# Values estimated by a neural network for materials that may not exist

cesium scandium zirconium telluride Cs2Sc2ZrTe6 [Pca21]; ML-r²SCAN+rVV10; mean electron mass 0.88 electron masses
potassium beryllium hydride K2BeH4 [Pmmn]; ML-r2SCAN meta-GGA; mean electron mass 0.88 electron masses